Machine-learning estimates, not calculations

| Crystal | Functional | Work of interfacial separation [J/m^2] |
|---|---|---|
| Cmc21 Rb2S3(110)/Fm-3m GeTe(111) interface | estimated r²SCAN+rVV10 | 0.45 |
| P63/mmc MgMoN2(10-12)/P4/nmm SrHBr(001) interface | estimated r²SCAN+rVV10 | 0.56 |